Rough figures, taken from calculations and perturbed at random

approximate HSE06 gives F in place of one O atom paired with substitutional N on the O sublattice in HfO2 in Pca21 a ε(+1/0) measured down from the conduction band edge of 4.24 eV.
approximate HSE06 predicts that Ge occupying one Zr site directly beside the Ca-on-Zr substitution in monoclinic ZrO2 in P21/c (remark: the host may rearrange around Ca_Zr–Ge_Zr(0); the host may rearrange around Ca_Zr(0)) has an energy gain upon Ca_Zr(0) + Ge_Zr(0) → Ca_Zr–Ge_Zr(0) of 0.8 eV.
approximate r2SCAN predicts that Al-site Fe with an adjacent Al vacancy, q = -3 in θ-Al2O3 (unpaired electrons: 5) has a migration barrier (along [0 1 0]) of 2.75 eV.